Estimated by a model fitted to DFT

We ran ML-r2SCAN+rVV10 on YPt2(110) on ZnSnP2(110) (remark: this method failed a lab check: work of separation) and found that its work of separation is 2 J/m².